Surrogate-model predictions

Formula & System & Theory & Complex binding energy ((In(Ge)-Zn(Ge)) (q = -1) formed from In(Ge) (q = -1) + Zn(Ge) (q = -2) + 2 h⁺, > 0 is attractive) [eV] \\
\hline
diamond-cubic Ge & In(Ge)-Zn(Ge) & surrogate HSE06 & 0.06 \\